Within ML-r²SCAN, the (011) surface of Rb2GaAlSe4 in C2 is found to have a surface energy σ of 0.2 J/m2.